| formula | space group | theory | remark | result |
|---|---|---|---|---|
| glassy Ge-Se-Si (30 at.% Se and 25 at.% Si, balance Ge) | - | ML-r2SCAN+rVV10 | a learned potential made the glass | formation energy per atom (E_form) 0.0 eV/atom |
| SrF2(111) (Fm-3m) on top of TiO2(101) (I41/amd) | - | ML-r2SCAN+rVV10 with HSE06 band edges | - | valence band step from TiO2 to SrF2 -2.1 eV |
| AgHf on amorphous ZrO2 | - | ML-DFT-r2SCAN | a learned potential made the glass; this method failed a lab check | EWF 3.7 eV |
| CsK2InCl6 | R3 | ML-r2SCAN+rVV10 | - | m_h* 22 m₀ |